Rough figures, taken from calculations and perturbed at random.

When diffusion of interstitial sulfur in ordered zincblende InGaAs$_2$ (q = 0) is treated with approximate r2SCAN, the activation barrier for 3D migration (upper bound) is about 1.45 eV.
With approximate r2SCAN, the ΔE$_{seg}$ (Al$_{0.5}$Ga$_{0.5}$As bulk → interface) for Sn incorporated on Al or Ga sites at the Al$_{0.5}$Ga$_{0.5}$As/GaAs(001) heterojunction interface (1.56×10¹⁴ per cm²) is 0.09 eV.
Within the approximate HSE06 + spin-orbit coupling approximation, the conduction band offset ΔE$_c$ (positive if lower in Si$_{0.03125}$Ge$_{0.96875}$) for Si0.03125Ge0.96875/GaAs0.375P0.375Sb0.25 on Ge(110) (remark: this method failed a lab check: barrier for electrons) takes the value 0.3 eV.
Turning to a film of monoclinic BiO$_2$(100) on orthorhombic Rh$_2$O$_3$(100), the approximate r2SCAN+rVV10 with HSE06 band edges conduction band offset ΔE$_c$ (positive if lower in Rh$_2$O$_3$) amounts to about -1.27 eV.
When the (Y$_\text{Hf}$ + La$_\text{Hf}$) complex in monoclinic HfO$_2$ (remark: the host may rearrange around La_Hf–Y_Hf(+1); a lower state of La_Hf–Y_Hf(+1) may be missing; the host may rearrange around La_Hf–Y_Hf(0)) is treated with approximate HSE06, the (1+/0) charge transition level below the CBM is 5.40 eV.
The predicted (0/1−) charge transition level above the VBM for the (Sn$_\text{C}$ + Be$_\text{C}$) complex in diamond (C), using approximate r2SCAN, is about 4.70 eV.
The approximate HSE06 (1+/0) charge transition level below the CBM for W$_\text{Hf}$ in HfZrO$_4$ (Pc, monoclinic, an ordered alloy) is 2.54 eV.
Next is the (Sc$_\text{Hf}$ + Mg$_\text{Hf}$) complex in HfO$_2$ (Pca2$_1$, orthorhombic) (remark: the host may rearrange around Mg_Hf(0)), where approximate PBE0 puts the E$_{bind}$ ((Mg$_\text{Hf}$–Sc$_\text{Hf}$)$^{1-}$ from Mg$_\text{Hf}^{0}$ + Sc$_\text{Hf}^{1-}$, energy cost of separating the pair) at about 1.00 eV.
At the approximate r2SCAN level, the energy barrier for migration along [0 0 1] for diffusion of interstitial sulfur in zircon-type HfSiO$_4$ (q = +2) is about 2.04 eV.
If you need the grain-boundary segregation free energy ΔG$_{seg}$ for Al in Rh at 500 K, approximate r2SCAN gives about -0.2 eV.
Within the approximate r2SCAN approximation, the grain-boundary segregation free energy ΔG$_{seg}$ for lanthanum in hexagonal close-packed cobalt at 500 K takes the value -1.06 eV.
Our approximate r2SCAN+rVV10 with HSE06 band edges estimate of the valence band offset ΔE$_v$ (positive if lower in SrWO$_4$) for F-43m AlP(100) on I41/a SrWO4(001) is 3.68 eV.
What does approximate HSE06 give for the E(impurity at interface) − E(impurity in bulk Si) of Cu as an interstitial at the interface of Si0.75Ge0.25 on Si(110) (1.19×10¹⁴ per cm²) (remark: the alloy is an ordered stand-in)? -0.05 eV.
In the case of tellurium occupying Ge or Si lattice sites at the interface of germanium on (110)-oriented silicon (1.59×10¹⁴ per cm²), the impurity energy in bulk germanium relative to bulk silicon from approximate r2SCAN is about -0.2 eV.
Turning to a PtSSe/Mo$_{0.25}$W$_{0.75}$Se$_2$ heterobilayer (remark: this method failed a lab check: barrier for holes), the approximate r2SCAN+rVV10 with HSE06 band edges valence band offset ΔE$_v$ (positive if lower in PtSSe) amounts to about 0.73 eV.
The approximate HSE06 energy barrier for migration along [0 0 1] for diffusion of interstitial platinum in α-quartz SiO$_2$ (q = 0) is about 0.4 eV.
System: the (V$_\text{Ga}$ + Hf$_\text{In}$) complex in InGaZnO$_4$ (P2/m, monoclinic, an ordered alloy) (remark: Hf_In–v_Ga can rearrange into a lower defect); functional: approximate HSE06; (1−/2−) charge transition level below the CBM: 1.82 eV.
Entry for the η′-Cu$_6$Sn$_5$(001)/orthorhombic SiS$_2$(110) interface (remark: this method failed a lab check: a barrier's change between two metals on one substrate): approximate r2SCAN+rVV10 with HSE06 band edges Φ$_{Bn}$ = about 1.33 eV.
